Approximate values from a learned model for materials that may not exist.

RhSn2 on Ge(111) was studied in ML-r2SCAN, where its interfacial energy per unit area (γ_int) equals 0.64 J m⁻².
Within ML-r2SCAN, Ga2AsP(110) covered by HfSi2 is found to have an interfacial energy per unit area (γ_int) of 0.70 J m⁻².
Within ML-r2SCAN, H-terminated diamond(111) covered by ScIr is found to have an interfacial energy per unit area (γ_int) of 0.72 J m⁻².
TiC on InGaP2(001) was studied in ML-r2SCAN, where its interfacial energy per unit area (γ_int) equals 0.45 J m⁻².
HfN on CdS(0001) was studied in ML-r2SCAN, where its interfacial energy per unit area (γ_int) equals 0.13 J m⁻².
Ga2AsP(110) covered by Mo3Ge was studied in ML-r2SCAN, where its interfacial energy per unit area (γ_int) equals 1.35 J m⁻².
Ge(111) covered by NbB was studied in ML-r2SCAN, where its interfacial energy per unit area (γ_int) equals 1.50 J m⁻².
Within ML-r2SCAN, GaP(100) covered by Pd5B2 is found to have an interfacial energy per unit area (γ_int) of 0.63 J m⁻².
PtSi on BP(110) was studied in ML-r2SCAN, where its interfacial energy per unit area (γ_int) equals 1.46 J m⁻².
Within ML-r2SCAN, c-BN(001) covered by CoSi2 is found to have an interfacial energy per unit area (γ_int) of 3.69 J m⁻².
Within ML-r2SCAN, GaAs(100) covered by MoAl5 is found to have an interfacial energy per unit area (γ_int) of 1.05 J m⁻².
Within ML-r2SCAN, Si(100) covered by Fe5Si3, with segregated P is found to have an interfacial energy per unit area (γ_int) of 1.66 J m⁻².